ML-r2SCAN meta-GGA gives CsScTeSe (C2/m, No. 12) an electronic part of the relative permittivity at the r²SCAN level of 5.9.

ML-r²SCAN and HSE06 predicts that MnBrF5 (P-1) has an optical permittivity ε_opt of 2.8.

ML-r²SCAN and r²SCAN+rVV10 predicts that Ho3GaS6 (Cmc2_1, No. 36) has an optical permittivity ε_opt of 6.0.

ML-r2SCAN meta-GGA gives Zn6Hg4Te5S5 (C2/m, No. 12) an electronic part of the relative permittivity at the r²SCAN level of 9.

ML-HSE06 hybrid DFT gives Cs14K7In7SnF46 (P-1, No. 2) an optical permittivity ε_opt of 2.1.

ML-HSE06 hybrid DFT predicts that NaCuHf2F11 (P-1) has an optical permittivity ε_opt of 2.1.

ML-r2SCAN meta-GGA predicts that KHSn2O2 (P-1) has an optical permittivity ε_opt of 4.8.

ML-r2SCAN meta-GGA predicts that Nb2GeO6 (P4_2/mnm, No. 136) has an optical permittivity ε_opt of 7.5.

ML-HSE06 hybrid DFT gives Li4RhIrO6 (C2, No. 5) an optical permittivity ε_opt of 7.1.

ML-r²SCAN and r²SCAN+rVV10 gives K2PdS3 (C2/c, No. 15) an optical permittivity ε_opt of 7.1.

ML-HSE06 hybrid DFT predicts that Hg4H7C4NO6 (P2_1/c, No. 14) has an optical permittivity ε_opt of 3.4.

ML-HSE06 hybrid DFT gives Ca4Sb2O9 (P-1, No. 2) an optical permittivity ε_opt of 3.4.